ML-r²SCAN+rVV10 with HSE06 band edges predicts that Fddd SrN6(113) on P63/m Ba4Ta2O9(0001) has a VBO (SrN6 relative to Ba4Ta2O9) of -0.81 eV.
ML-r²SCAN+rVV10 predicts that PtS2 monolayer/TiC(100) has an energy per unit area to separate the interface into unrelaxed slabs of 0.69 J/m².
ML-r²SCAN+U predicts that neutral V_O in HfLi4MnO6 in C2 (O-rich) has an energy of formation of 3.78 eV.
ML-r²SCAN gives HfPSi in P4/nmm a modulus of rigidity (G) of 90 GPa.